formula & symmetry & functional & bulk modulus K [GPa] \\
\hline
Hf$_{9}$Si$_{6}$CBr$_{3}$ & P$\bar{4}$m2, No. 115 & ML-r²SCAN+rVV10 & 81 \\
Mg$_{5}$Ti$_{2}$Zn$_{4}$CoPt$_{10}$ & I4/mcm, No. 140 & ML-r2SCAN & 162 \\